Ca3Sc4O9 (R-3m), Br on O's site by ML-HSE06 (remark: further charges may be stable) -> transition level above valence band (+1/0) 4.66 eV
MnSc2Ca9O21 (Cm, #8), antisite O on the Mn sublattice by ML-DD-RSH-CAM (remark: further charges may be stable) -> transition level above valence band (+1/0) 1.92 eV
Nb2Pd3Se8 (Pbam), Pd on Nb's site by ML-HSE06 (remark: further charges may be stable) -> transition level above valence band (+1/0) 0.39 eV
CdNaSb (P4/nmm, #129), antisite Sb on the Cd sublattice by ML-HSE06 (remark: further charges may be stable) -> transition level above valence band (+1/0) 0.36 eV